Values estimated by a neural network for possibly hypothetical materials.

With ML-HSE06, we obtain for Se on the Ga site (Se_Ga) in Ga₂SiSe (I4̄2d, No. 122) (remark: further charges may be stable) an acceptor ionization energy (-1/0) of 0.6 eV. With ML-r²SCAN with HSE06's shift, we obtain for amorphous In58Sn18Co13Mo11 oxide (remark: a learned potential made the glass; this method failed a lab check) a predicted optical band gap (Tauc) of 3.0 eV. Calculations on Mg2MnSbO6 (P21/m) with ML-r²SCAN+U yield an effective mass of electrons of 1.9 m_0. Calculations on CaBe3ZnCd3H16 (Cm) with ML-r²SCAN+rVV10 yield a ΔH_f of -0.1 eV per atom. With ML-r²SCAN+U and HSE06, we obtain for Pb₄SmPr₃O₁₄ (Fd3̄m, No. 227) a static ε_r of 19. Calculations on C on P's site in GaAl3P4 (P-43m) with ML-r²SCAN with HSE06 band edges (remark: further charges may be stable) yield an acceptor ionization energy (-1/0) of 0.1 eV. Calculations on a Ti₃Ir contact to ZnO(101̄0) with ML-r²SCAN yield an interfacial energy of -3.0 J m-2. With ML-r²SCAN+rVV10, we obtain for Pd₅Ni₂₁Zn₇S₃₀ (P3m1, No. 156) a ΔH_f of -0.5 eV per atom.